Machine-learning estimates for materials that may not exist (not calculations):

ML-r2SCAN meta-GGA predicts that YZn₂Al₄ (Cmmm) has an imaginary part of the interband dielectric function at 5 eV of 4.5.